These calculated values have been blurred a little, so none is exact.

The table lists the approximate HSE06 hybrid DFT pair binding energy (positive if bound) for Fermi level at the valence band maximum for substitutional silicon paired with substitutional boron (Si_{C}–B_{C}) in cubic diamond (C) as about 0.26 eV.
With exchange and correlation described by approximate HSE06 hybrid DFT, the pair binding energy (positive if bound) for Fermi level at the valence band maximum for phosphorus on the indium site paired with an oxygen-for-phosphorus substitution (P_{In}–O_{P}) in zinc-blende InP is about 0.63 eV.
Going by approximate PBE0, the pair binding energy (positive if bound) for C_{O}^+6 + Ta_{Hf}^+1 → (C_{O}–Ta_{Hf})^+7 for a tantalum-for-hafnium substitution paired with a carbon-for-oxygen substitution (Ta_{Hf}–C_{O}) in ordered Hf0.5Zr0.5O2 (Pc, long-range-ordered alloy) (remark: the host may rearrange around C_O–Ta_Hf(+7); C_O–Ta_Hf(+7) may not be converged; the host may rearrange around C_O(+6); C_O(+6) may not be converged) should be -0.09 eV.
The entry for an oxygen interstitial paired with a carbon-for-silicon substitution (O_{i}–C_{Si}) in β-Si3N4 (remark: C_Si–O_i can rearrange into a lower defect; the host may rearrange around O_i(-2)) records the approximate HSE06 hybrid DFT pair binding energy (positive if bound) for C_{Si}^0 + O_{i}^-2 → (C_{Si}–O_{i})^-2 as 1.1 eV.
Within the approximate r2SCAN meta-GGA approximation, the pair binding energy (positive if bound) for Al_{Si}^-1 + N_{O}^0 → (Al_{Si}–N_{O})^-1 for Al on Si's site next to N on O's site in α-quartz SiO2 (P3221) takes the value about -0.41 eV.
The approximate PBE0 value of the pair binding energy (positive if bound) for Al_{Zn}^+1 + V_{In}^0 → (Al_{Zn}–V_{In})^+1 for an indium monovacancy paired with an aluminum-for-zinc substitution (V_{In}–Al_{Zn}) in ZnGaInO4 (P2/m, long-range-ordered alloy) (remark: Al_Zn–v_In(+1) can rearrange into a lower defect; the host may rearrange around Al_Zn–v_In(+1); Al_Zn–v_In can rearrange into a lower defect; the host may rearrange around v_In(0)) is 0.25 eV.
